Estimated by a model fitted to DFT

P63/mmc Nb2AlC(0001) on P63/mmc ScTe(10-10) was studied in surrogate r2SCAN+rVV10, where its work of separation (WoS) equals 1.65 J/m2.

Within surrogate r2SCAN+rVV10, cubic VIr₃(110) on top of monoclinic CoGe(001) is found to have a work of separation (WoS) of 4.63 J/m2.

P-3m1 Sc2C(01-11) on P4/nmm ZrSiSe(001) was studied in surrogate r2SCAN+rVV10, where its work of separation (WoS) equals 1.23 J/m2.

cubic RuAl(111) on top of hexagonal LaZn₅(0001) was studied in surrogate r2SCAN+rVV10, where its work of separation (WoS) equals 4.15 J/m2.

tetragonal Hf₃Ge₂(100) on top of hexagonal Ti₅Si₃(101̄0) was studied in surrogate r2SCAN+rVV10, where its work of separation (WoS) equals 3.62 J/m2.

tetragonal CoSn₂(100) on top of hexagonal Mo₂GaC(0001) was studied in surrogate r2SCAN+rVV10, where its work of separation (WoS) equals 3.1 J/m2.

cubic Mo(110) on top of cubic Mo₃Ge(100) was studied in surrogate r2SCAN+rVV10, where its work of separation (WoS) equals 4.6 J/m2.

orthorhombic TiSi(110) on top of cubic Ag(111) was studied in surrogate r2SCAN+rVV10, where its work of separation (WoS) equals 2.03 J/m2.

Within surrogate r2SCAN+rVV10, cubic MgAu(111) on top of trigonal PdTe₂(0001) is found to have a work of separation (WoS) of 1.28 J/m2.

tetragonal Ba₂CaWO₆(112) on top of cubic BeTe(110) was studied in surrogate r2SCAN+rVV10, where its work of separation (WoS) equals 1.17 J/m2.

Fd-3m Bi2Ru2O7(110) on Fm-3m TaN(100) was studied in surrogate r2SCAN+rVV10, where its work of separation (WoS) equals 3.42 J/m2.

P63/mmc Tm(10-11) on P4/nmm HfSiS(001) was studied in surrogate r2SCAN+rVV10, where its work of separation (WoS) equals 2.06 J/m2.

Within surrogate r2SCAN+rVV10, cubic RhSi(100) on top of trigonal SiO₂(101̄1) (remark: this method failed a lab check: work of separation) is found to have a work of separation (WoS) of 2.1 J/m2.

Within surrogate r2SCAN+rVV10, the Sb(0001)/MgB₂(101̄1) interface (remark: this method has passed no lab check, and failed one on pairs that react) is found to have an interfacial cleavage energy of 0.9 J/m2.

Fm-3m PbS(100) on R-3m RbTmO2(0001) was studied in surrogate r2SCAN+rVV10, where its work of separation (WoS) equals 0.28 J/m2.

Within surrogate r2SCAN+rVV10, the Re(0001)/Al-terminated AlB₂(0001) interface (remark: this method has passed no lab check, and failed one on pairs that react) is found to have an interfacial cleavage energy of 4.14 J/m2.